Machine-learning estimates, not calculations

Formula; Case; Theory; Remark; (+3/+1) level measured from the valence band maximum [eV]
4H-SiC; O at a C site next to a Cu_i interstitial; surrogate HSE06; shallow levels aren't counted; 0.9